# Learned estimates of DFT results for real and hypothetical materials (not calculations)

According to ML-r²SCAN+rVV10, aluminum(111) on a Ca-terminated calcium stannate (010) substrate (remark: this method failed a lab check) has an interfacial work of separation of 1.10 J/m².
According to ML-r²SCAN+rVV10, palladium(001) on a calcium tungstate (001) substrate (remark: this method failed a lab check) has an interfacial work of separation of 0.79 J/m².
According to ML-r²SCAN+rVV10, bismuth(0001) on a cuprous oxide (111) substrate (remark: this method failed a lab check) has an interfacial work of separation of 0.76 J/m².
At the ML-r²SCAN+rVV10 level, tungsten(110) on a N-terminated ditantalum nitride (0001) substrate (remark: this method failed a lab check) shows an interfacial work of separation of 4.17 J/m².
At the ML-r²SCAN+rVV10 level, scandium trialuminide (111) on a N-terminated ditantalum nitride (0001) substrate (remark: this method failed a lab check) shows an interfacial work of separation of 2.60 J/m².
According to ML-r²SCAN+rVV10, CuAu(101) on a Ru-terminated ruthenium monosilicide (111) substrate (remark: this method failed a lab check) has an interfacial work of separation of 2.72 J/m².
At the ML-r²SCAN+rVV10 level, osmium(0001) on a ditantalum silicide (112) substrate (remark: this method failed a lab check) shows an interfacial work of separation of 5.13 J/m².
At the ML-r²SCAN+rVV10 level, Ta(110) on Nb-ended NbB2(0001) (aluminium diboride structure) (remark: this method failed a lab check) shows an interfacial work of separation of 5.48 J/m².
According to ML-r²SCAN+rVV10, vanadium(110) on a niobium monoboride (010) substrate (remark: this method failed a lab check) has an interfacial work of separation of 4.90 J/m².
According to ML-r²SCAN+rVV10, calcium(111) on a sodium tantalate (001) substrate (remark: this method failed a lab check) has an interfacial work of separation of 1.71 J/m².
At the ML-r²SCAN+rVV10 level, cobalt(0001) on a calcium tungstate (001) substrate (remark: this method failed a lab check) shows an interfacial work of separation of 0.76 J/m².
At the ML-r²SCAN+rVV10 level, Cr(110) on NiSi2(111) (fluorite structure) (remark: this method failed a lab check) shows an interfacial work of separation of 3.51 J/m².
According to ML-r²SCAN+rVV10, tin(100) on a ruthenium monosilicide (110) substrate (remark: this method failed a lab check) has an interfacial work of separation of 1.75 J/m².
At the ML-r²SCAN+rVV10 level, Co(0001) on RuB2(110) (ruthenium diboride structure) (remark: this method failed a lab check) shows an interfacial work of separation of 4.26 J/m².
At the ML-r²SCAN+rVV10 level, barium(110) on a lithium tantalate (11−20) substrate (remark: this method failed a lab check) shows an interfacial work of separation of 1.40 J/m².
At the ML-r²SCAN+rVV10 level, antimony(0001) on a dinickel silicide (210) substrate (remark: this method failed a lab check) shows an interfacial work of separation of 1.30 J/m².